Within ML-r2SCAN+rVV10, MnSbSe4 (C2/m) is found to have a mean sound speed of 2.0 km s⁻¹.

Within ML-r2SCAN+rVV10, AlSr2Zn (No. 160) is found to have a mean sound speed of 2.2 km s⁻¹.

Within ML-r2SCAN+U, Ca4NiO8Ru (No. 65) is found to have a mean sound speed of 4.4 km s⁻¹.

GaMoSi4 (No. 123) was studied in ML-DFT-r2SCAN, where its mean sound speed equals 5.0 km s⁻¹.